## 66.7SnO2–33.3Ga2O3 glass (mol%)
ML-DFT-r2SCAN results
remark: a learned potential made the glass
static dielectric constant: 13

## Si0.63W0.29Zn0.08O2.017N0.129 glass
ML-DFT-r2SCAN results
remark: a learned potential made the glass
static dielectric constant: 5.9

## Ge36Ga31S33 glass
ML-DFT-r2SCAN results
remark: a learned potential made the glass
static dielectric constant: 17

## W0.43Al0.29Si0.28O1.837N0.299 glass
ML-DFT-r2SCAN results
remark: a learned potential made the glass
static dielectric constant: 8